Predictions of a model fitted to DFT for known or invented materials (not simulated directly):

Task: estimate the ML-r²SCAN+rVV10 with HSE06 band edges result for FeGa₃(001) (P4₂/mnm) on top of AgGaTe₂(101) (I4̄2d).
Answer: valence band step from AgGaTe₂ to FeGa₃ 0.1 eV

Task: estimate the ML model of a learned potential result for amorphous Ge54La40Ti6 oxynitride with 23% N.
Answer: density ρ 5.1 g/cm^3

Task: estimate the ML-DFT (r2SCAN) result for NiSrY₄Cu₂O₁₀ (Pmc2₁, orthorhombic).
Answer: CBM effective mass 6 m_0

Task: estimate the ML-DFT (r2SCAN) result for the (201) facet of YMn₃Ni₂ (Cmmm, orthorhombic).
Answer: work function 3.7 eV

Q: What does ML-HSE06 with spin–orbit coupling give for Zn0.375Cd0.625S/GaP0.6875Sb0.3125 on GaAs(110) (remark: this method failed a lab check)?
A: The valence band step from GaP₀.₆₈₇₅Sb₀.₃₁₂₅ to Zn₀.₃₇₅Cd₀.₆₂₅S is -1.6 eV.

Q: What does ML-r²SCAN+rVV10 give for a-Hf₀.₈Si₀.₁₂Y₀.₀₈O₀.₇₈₄N₀.₇₈₄ (remark: a learned potential made the glass)?
A: The density ρ is 9.0 g/cm^3.

Task: estimate the ML-r²SCAN+rVV10 with HSE06 band edges result for W(110) on Ti-terminated PbTiO₃(100).
Answer: n-type barrier height 0.4 eV

Task: estimate the ML-r²SCAN with hybrid band edges result for GaN with an amorphous TbO₁.₂₉N₀.₁₄ overlayer (remark: a learned potential made the glass; this method failed a lab check; 4f levels left out).
Answer: conduction-band offset ΔEc (barrier for electrons) 1.2 eV

Q: What does ML-r²SCAN+rVV10 give for amorphous Sn21Ge3Te64Se12 (remark: a learned potential made the glass)?
A: The density ρ is 5.8 g/cm^3.

Q: What does ML-HSE06 with spin–orbit coupling give for In₀.₉₃₇₅Ga₀.₀₆₂₅As₀.₆₈₇₅P₀.₃₁₂₅/GaAs₀.₀₆₂₅Sb₀.₉₃₇₅ on InP(110) (remark: this method failed a lab check)?
A: The conduction band step from In₀.₉₃₇₅Ga₀.₀₆₂₅As₀.₆₈₇₅P₀.₃₁₂₅ to GaAs₀.₀₆₂₅Sb₀.₉₃₇₅ is 0.7 eV.

Task: estimate the ML-r²SCAN+rVV10 result for NiCl₂(0001) (R3̄m)/Bi₂Se₃(0001) (R3̄m) (remark: this method failed a lab check).
Answer: interfacial work of separation 0.2 J/m^2

Task: estimate the ML-HSE06 with spin-orbit coupling where it matters, averaged at 300 K, over all directions result for K₂GeTeO (Cmc2₁, orthorhombic) (carriers: holes).
Answer: direction-averaged hole mass from HSE06 0.8 m_0

Q: What does ML-DFT (r2SCAN) give for the (112̄) facet of Th₂TiO₆ (C2/c, monoclinic)?
A: The ionization potential (IP) is 6.5 eV.

Task: estimate the ML-hybrid DFT (HSE06) result for NASICON-type NaTi₂(AsO₄)₃.
Answer: electronic part of the relative permittivity (εel) 3.4

Task: estimate the ML-DFT (r2SCAN) result for InP(110) with an YC₂ overlayer.
Answer: interface energy -0.3 J/m^2

Q: What does ML-r²SCAN+rVV10 give for amorphous Nb90Ba10 oxide (remark: a learned potential made the glass)?
A: The E-modulus is 61 GPa.